Estimated by a model fitted to DFT

## monoclinic hafnium oxide, copper–sulfur defect pair (CuHf–SO)
estimated HSE06 results
remark: shallow levels aren't counted
ε(+/-) − E_v: 2.5 eV

## α-alumina [R-3c], iodine–vacancy defect pair (IO–VO)
ML-estimated HSE06 results
remark: shallow levels aren't counted
ε(-/2-) − E_v: 7.92 eV